MnSrSi₂O₆ (C2/c, #15) | ML-SCAN | estimated bandgap energy 2.9 eV